Approximate values from a learned model for known or invented materials

formula & space group & functional & result \\
\hline
tetragonal NbV$_6$Co$_{27}$PtW$_3$ & P4/mmm & ML-r²SCAN & largest sphere-integrated spin magnetisation 1.50 Bohr magnetons \\
rhombohedral Au$_4$S$_3$ & R-3m & ML-r2SCAN+rVV10 & vibrational free energy F$_{vib}$ at T = 50 K 30.9 meV atom⁻¹ \\
monoclinic La$_{21}$Y$_3$Cu$_8$O$_{40}$ & P2$_1$/c & ML-r2SCAN + SOC & spin splitting Δ$_{CB}$ 0.0 meV \\
tetragonal Hf$_4$ZrSiAuC$_2$ & I-4m2 & ML-r²SCAN & reflectivity at 650 nm 49.5 % \\
cubic cadmium polonide & F-43m & ML-r2SCAN+rVV10 & reflectivity at 550 nm 35.1 % \\
cubic Cs$_2$AgCeCl$_6$ & Fm-3m & ML-r2SCAN+U & universal anisotropy factor A$_U$ 1.08 \\
tetragonal Pa$_2$In$_2$Bi$_2$N$_3$F$_{13}$ & P4$_1$2$_1$2 & ML-r²SCAN & energy distance from the lowest conduction band to the next 0.01 eV \\
monoclinic C$_{10}$H$_8$CdBr$_4$N$_2$ & P2$_1$/c & ML-r2SCAN+rVV10 & n-type DOS effective mass 6.9 m₀ \\
triclinic Tl$_3$AuO$_6$ & P-1 & ML-r²SCAN & volume 14.0 Å³/atom \\
orthorhombic Zr$_2$MnCoIr$_2$Ga$_2$ & Pmmn & ML-r²SCAN & net magnetization 0.001 Bohr magnetons per atom \\
rhombohedral BaCa$_3$Al$_8$ & R3m & ML-r²SCAN & interband part of Im ε(ω) at a photon energy of 2 eV 16.0 \\
rhombohedral Sr$_4$Te$_3$Se & R3m & ML-r2SCAN+rVV10 and r2SCAN & maximum longitudinal piezoelectric strain constant 15.0 pC/N \\